Machine-learning estimates, not calculations

formula & method & remark & work of separation [J/m²] \\
\hline
Pm$\bar{3}$m FeNi$_3$(111)/P6$_3$/mmc Hf$_2$S(0001) junction & surrogate r2SCAN+rVV10 & - & 4.59 \\
Pnnm InS(100)/P4mm PbTiO$_3$(100) junction & surrogate r2SCAN+rVV10 & - & 0.65 \\
P6$_3$/mmc Re(0001)/Pm$\bar{3}$m PdCu$_3$(110) junction & surrogate r2SCAN+rVV10 & - & 3.73 \\
Hf(0001)/WO$_3$(010) (monoclinic tungsten trioxide type) & surrogate r2SCAN+rVV10 & this method failed a lab check: a work of adhesion's change between two substrates & 3.65 \\
Pnma SrCaSi(001)/P6$_3$/mmc Sc$_2$O$_2$S(0001) junction & surrogate r2SCAN+rVV10 & - & 0.76 \\
Pm$\bar{3}$m HoHg(100)/Ibam SiSe$_2$(110) junction & surrogate r2SCAN+rVV10 & this method failed a lab check: work of separation & 2.44 \\
Pm$\bar{3}$m NbIr$_3$(110)/Fm$\bar{3}$m LiI(100) junction & surrogate r2SCAN+rVV10 & this method failed a lab check: work of separation & 1.28 \\
Pm$\bar{3}$m LaCd(100)/Im$\bar{3}$m Fe(110) junction & surrogate r2SCAN+rVV10 & - & 2.86 \\
Fm-3m TbTe(100) on Pm-3m TbHg(100) & surrogate r2SCAN+rVV10 & - & 1.54 \\
P63/mmc Ru(10-10) on P42/mnm TiO2(100) & surrogate r2SCAN+rVV10 & this method failed a lab check: work of separation & 1.37 \\
I4/mmm Ba$_2$ZrO$_4$(001)/I4/m Ga$_2$Te$_5$(121) junction & surrogate r2SCAN+rVV10 & - & 0.64 \\
Fd$\bar{3}$m PrPt$_2$(110)/I4/mcm Cr$_5$B$_3$(001) junction & surrogate r2SCAN+rVV10 & - & 4.17 \\
P6/mmm MgB$_2$(10$\bar{1}$0)/P$\bar{3}$m1 TiSe$_2$(0001) junction & surrogate r2SCAN+rVV10 & - & 1.45 \\
Fm$\bar{3}$m ZrB$_{12}$(100)/I$\bar{4}$2m Zr$_3$GeO$_8$(001) junction & surrogate r2SCAN+rVV10 & this method failed a lab check: work of separation & 2.41 \\
I$\bar{4}$3d Sc$_4$C$_3$(110)/P2/c InTaO$_4$(110) junction & surrogate r2SCAN+rVV10 & - & 3.92 \\
Pm$\bar{3}$m SrHg(111)/P6$_3$/mmc Os(0001) junction & surrogate r2SCAN+rVV10 & - & 2.51 \\